A fitted model's guesses (not first-principles results):

crystal	space group	case	method	remark	result
AlSbSiO$_{6}$	P4$_{2}$nm, #102	(110) face	ML-r2SCAN meta-GGA	-	E$_{surf}$ 1.4 J/m^2
Rb$_{4}$BaNb$_{5}$O$_{15}$	C2/m, #12	-	ML-r2SCAN meta-GGA	-	bulk modulus B$_{0}$ 172 GPa
WSe$_{2}$	P6$_{3}$/mmc, #194	cobalt-for-selenium substitution (CoSe)	ML-HSE06 hybrid DFT	further charges may be stable	(0/1-) charge transition level above the VBM 0.8 eV
ScPt on Ge(110)	-	-	ML-r2SCAN meta-GGA	-	specific interfacial energy 0.4 J/m^2
HfN(100)/GaS monolayer contact	-	-	ML-r2SCAN+rVV10 with HSE06 band edges	this method failed a lab check	electron injection barrier 0.6 eV
Mg$_{5}$Al$_{6}$O$_{14}$	P$\bar{1}$, #2	-	ML-r2SCANh	-	total (electronic + ionic) dielectric constant 10
HfO$_{2}$-PbO-Ta$_{2}$O$_{5}$ glass (36 mol% PbO and 5.8 mol% Ta$_{2}$O$_{5}$, balance HfO$_{2}$)	-	-	ML-r2SCAN with HSE06's shift	a learned potential made the glass; this method failed a lab check	estimated Tauc gap energy E$_{T}$ 3.7 eV
amorphous Ta94Zr6 oxynitride with 33% N	-	-	ML-r2SCAN with HSE06's shift	a learned potential made the glass; this method failed a lab check	estimated Tauc gap energy E$_{T}$ 3.4 eV
CrB$_{4}$(100) [Pnnm] deposited on MnF$_{2}$(100) [P4$_{2}$/mnm]	-	-	ML-r2SCAN+rVV10	this method failed a lab check	W$_{sep}$ 1.8 J/m^2
BeCdSi$_{2}$P$_{4}$	I$\bar{4}$, #82	missing phosphorus atom (VP)	ML-HSE06 hybrid DFT	further charges may be stable	(1+/0) charge transition level above the VBM 0.8 eV
HfAl$_{3}$ on SiGe(001)	-	-	ML-r2SCAN with HSE06 band edges	this method failed a lab check	electron injection barrier 0.5 eV
monolayer Bi2Se3 on TaN(110)	-	-	ML-r2SCAN+rVV10	-	rigid work of separation 4.5 J/m^2
TiAl(110) [P4/mmm] deposited on BaSiF$_{6}$(11$\bar{2}$0) [R$\bar{3}$m]	-	-	ML-r2SCAN+rVV10	this method failed a lab check	W$_{sep}$ 0.5 J/m^2
Dy$_{3}$S$_{2}$	R$\bar{3}$m, #166	(10$\bar{1}$1) face	ML-r2SCAN meta-GGA	-	energy of adsorption of HCOO (r²SCAN meta-GGA) -3.9 eV
Ba$_{4}$Na$_{2}$Si$_{3}$O$_{7}$	Pnma, #62	-	ML-r2SCAN+rVV10	-	average LTC at 300 K excluding isotope scattering, from r2SCAN Boltzmann transport calculations 1.5 W/mK
Fe$_{2}$Co$_{2}$Ge$_{6}$Te$_{3}$	P$\bar{6}$m2, #187	-	ML-HSE06 hybrid DFT	-	estimated VBM–CBM gap 0.0 eV